Estimated by a model fitted to DFT

crystal & theory & remark & result \\
\hline
I-4 ZnAl2Se4(001) on I41/a SrWO4(001) & ML-estimated r2SCAN+rVV10 & - & work of separation per unit area 0.96 J m-2 \\
Imma BaAg$_2$(121)/P6$_3$/mmc C(0001) interface & ML-estimated r2SCAN+rVV10 & - & work of separation per unit area 0.52 J m-2 \\
Pm$\bar{3}$n Cr$_3$Si(110)/P3$_1$21 IrGe$_4$(0001) interface & ML-estimated r2SCAN+rVV10 & - & work of separation per unit area 4.42 J m-2 \\
Fm$\bar{3}$m LaMg$_3$(111)/P4/mbm Ta$_3$B$_2$(100) interface & ML-estimated r2SCAN+rVV10 & - & work of separation per unit area 3.1 J m-2 \\
Im-3m Li(110) on R-3m B(11-20) & ML-estimated r2SCAN+rVV10 & this method failed a lab check: work of separation & work of separation per unit area 3.32 J m-2 \\
P-62m Pd2Si(10-10) on P42/nmc HfO2(101) & ML-estimated r2SCAN+rVV10 & this method failed a lab check: work of separation & work of separation per unit area 1.46 J m-2 \\
Fm$\bar{3}$m Au(100)/Pnma CaH$_2$(001) interface & ML-estimated r2SCAN+rVV10 & this method failed a lab check: work of separation & work of separation per unit area 1.24 J m-2 \\
P6/mmm ThNi2(10-10) on F-43m CdS(110) & ML-estimated r2SCAN+rVV10 & this method failed a lab check: work of separation & work of separation per unit area 2.1 J m-2 \\
P6/mmm TaB2(0001) on P63/mcm Hf5Al3N(10-11) & ML-estimated r2SCAN+rVV10 & - & work of separation per unit area 4 J m-2 \\
P4$_2$/mnm IrO$_2$(100)/Immm Na$_2$PtO$_2$(010) interface & ML-estimated r2SCAN+rVV10 & this method failed a lab check: work of separation & work of separation per unit area 1.83 J m-2 \\
Pm-3m Ni3Si(110) on Pm-3m LaZn(100) & ML-estimated r2SCAN+rVV10 & - & work of separation per unit area 3.77 J m-2 \\
Au(001)/MgTiO$_3$(0001) (ilmenite structure) interface & ML-estimated r2SCAN+rVV10 & this method failed a lab check: a work of adhesion's change between two substrates & interface separation energy 0.83 J m-2 \\
Fddd TiSi2(001) on F-43m InAs(111)A & ML-estimated r2SCAN+rVV10 & this method failed a lab check: work of separation & work of separation per unit area 1.61 J m-2 \\
P4/mmm MnPd(001)/Cmc2$_1$ Bi$_2$SiO$_5$(110) interface & ML-estimated r2SCAN+rVV10 & this method failed a lab check: work of separation & work of separation per unit area 1.79 J m-2 \\
C2/m NbAs$_2$(001)/Fm$\bar{3}$m CaF$_2$(110) interface & ML-estimated r2SCAN+rVV10 & this method failed a lab check: work of separation & work of separation per unit area 0.94 J m-2 \\
Fm$\bar{3}$m Ir(100)/Fm$\bar{3}$m CsF(110) interface & ML-estimated r2SCAN+rVV10 & this method failed a lab check: work of separation & work of separation per unit area 0.7 J m-2 \\
I4/mmm Sr$_2$ZnN$_2$(001)/R$\bar{3}$m KBiS$_2$(11$\bar{2}$0) interface & ML-estimated r2SCAN+rVV10 & - & work of separation per unit area 0.48 J m-2 \\
P2/c InTaO$_4$(110)/R$\bar{3}$c NaNO$_3$(10$\bar{1}$4) interface & ML-estimated r2SCAN+rVV10 & - & work of separation per unit area 0.83 J m-2 \\
R$\bar{3}$m NaErS$_2$(10$\bar{1}$4)/P$\bar{4}$m2 Ga$_2$AsP(001) [zincblende (100)] interface & ML-estimated r2SCAN+rVV10 & - & work of separation per unit area 0.86 J m-2 \\
P4/mbm YB$_4$(110)/P6$_3$/mmc Ta$_2$AlC(0001) interface & ML-estimated r2SCAN+rVV10 & - & work of separation per unit area 4.54 J m-2 \\
Fm-3m Co2MnSi(110) on Fm-3m CaS(100) & ML-estimated r2SCAN+rVV10 & this method failed a lab check: work of separation & work of separation per unit area 0.83 J m-2 \\
Fm$\bar{3}$m LaMg$_3$(111)/I4$_1$md NbP(101) interface & ML-estimated r2SCAN+rVV10 & - & work of separation per unit area 3.01 J m-2 \\
Pm-3m SrMg(111) on P6322 BaAl2O4(10-10) & ML-estimated r2SCAN+rVV10 & this method failed a lab check: work of separation & work of separation per unit area 1.8 J m-2 \\
P4/mmm NbIr(101) on Fm-3m TaN(100) & ML-estimated r2SCAN+rVV10 & - & work of separation per unit area 3.45 J m-2 \\
Fm$\bar{3}$m LaSe(100)/I4/mmm TiAl$_3$(001) interface & ML-estimated r2SCAN+rVV10 & - & work of separation per unit area 1.56 J m-2 \\
Fm$\bar{3}$m Al(100)/P6$_3$/mmc MoSe$_2$(0001) interface & ML-estimated r2SCAN+rVV10 & this method failed a lab check: work of separation & work of separation per unit area 0.42 J m-2 \\
P6$_3$/mmc Nb$_2$GaC(0001)/P6$_3$mc ZnO(0001)B interface & ML-estimated r2SCAN+rVV10 & this method failed a lab check: work of separation & work of separation per unit area 3.92 J m-2 \\
Imm2 Cu$_2$GeTe$_3$(010)/Pnma ZrPtGe(001) interface & ML-estimated r2SCAN+rVV10 & - & work of separation per unit area 1.57 J m-2 \\
Fd$\bar{3}$m YNi$_2$(110)/Pm$\bar{3}$m LaPb$_3$(100) interface & ML-estimated r2SCAN+rVV10 & - & work of separation per unit area 2.25 J m-2 \\
P4/mmm CoPt(001)/P$\bar{6}$m2 LiPd(10$\bar{1}$1) interface & ML-estimated r2SCAN+rVV10 & - & work of separation per unit area 3.38 J m-2 \\
Pm$\bar{3}$m Fe$_4$N(111)/Pa$\bar{3}$ PdSb$_2$(111) interface & ML-estimated r2SCAN+rVV10 & - & work of separation per unit area 2.8 J m-2 \\
Pt(001)/WB(112) (α-MoB structure) interface & ML-estimated r2SCAN+rVV10 & this method has passed no lab check, and failed one on pairs that react & interface separation energy 4.62 J m-2 \\